These calculated values have been blurred a little, so none is exact

When the Al_Ga-S_O pair in β-Ga2O3 is calculated with approximate HSE06, the binding energy of the pair in charge state 0 is -0.31 eV. When one Si atom in place of a host Ga atom as a nearest neighbour of the Cd-on-Ga substitution in wurtzite GaN (P63mc) is calculated with approximate HSE06, the binding energy (attraction positive) for Cd_Ga(0) + Si_Ga(+1) → Cd_Ga–Si_Ga(+1) is 0.32 eV. We ran approximate HSE06 on a nearest-neighbor pair of an O interstitial and a H_i interstitial in polar orthorhombic HfO2 and found that its fixed-charge binding energy (q = -1) is 0.85 eV. We ran approximate HSE06 on a nearest-neighbor pair of a H_i interstitial and arsenic at a germanium site in rutile GeO2 (P42/mnm) and found that its binding energy, neutral complex from neutral partners is 1.4 eV. We ran approximate HSE06 on Be on Al's site next to Si on Al's site in zinc-blende AlAs (F-43m) and found that its pair binding energy for a Fermi level at the conduction band's bottom is 0.49 eV. We ran approximate HSE06 on the N_O-V_O complex in Hf0.5Zr0.5O2 in hafnia's polar orthorhombic form, with Hf and Zr in alternate (001) planes (remark: a level of N_O–v_O may be missing) and found that its binding energy when E_F lies at mid-gap is 0.76 eV. We ran approximate HSE06 on substitutional Y on the La site immediately neighbouring N substituting for O in hexagonal La2O3 (P-3m1) (remark: the host may rearrange around N_O–Y_La(+4); N_O(+4) may not be converged) and found that its binding energy (positive if they attract) (N_O(+4) + Y_La(0) → N_O–Y_La(+4)) is 0.42 eV. When the Al_Si-In_Si complex in Si-I is calculated with approximate HSE06, the pair binding energy (Al_Si(-1) + In_Si(0) + h⁺ → Al_Si–In_Si(0)) is 0.71 eV.